Estimates, from a fitted model

For each compound: ML-estimated C_44 [gigapascals]; ML-estimated Debye characteristic temperature [K]; ML-estimated rigidity modulus [GPa]; ML-estimated mean atomic volume [Å^3]; ML-estimated melting point [K]
Rb2AgBiBr6 = 7.7 139 8 35 782
Mo₃Sb₄.₄₅Te₂.₅₅ = 71 275 58 23 1466
Pr₃Pt = 17.6 150 15 29 1291
TaTiV = 39.1 243 40 16.7 1881
CrNbV = 51 396 60 14.7 1982
C₃Co₆LaSi₈Tb₃ = 88 479 90 14.4 1730
Nb₀.₇Ru₀.₃ = 85 399 90 16.4 2147
PbW2O8 = 34.2 272 32 14.9 1174